These calculated values have been blurred a little, so none is exact

Calculations on a complex of a sulfur atom occupying an oxygen site and silicon on the hafnium site in monoclinic HfO2 in P21/c with approximate HSE06 (remark: the host may rearrange around S_O–Si_Hf(+8); S_O–Si_Hf(+8) may not be converged; S_O(+8) may not be converged; a level of S_O–Si_Hf may be missing) yield an energy lowering upon pairing, S_O(+8) + Si_Hf(0) → S_O–Si_Hf(+8) of 3.32 eV.